1. a-Al0.45Si0.3Y0.25O1.241N0.272: ML-r2SCAN+rVV10 (remark: a learned potential made the glass) density 3.58 g/cm^3
2. amorphous Fe84P6B7Si3: ML-r²SCAN (remark: a learned potential made the glass) density 7.28 g/cm^3